Surrogate-model predictions

{"compound": "tetragonal ditantalum boride (101)/cubic calcium(100) junction", "method": "surrogate r2SCAN+rVV10", "W_sep [J m-2]": 2.3}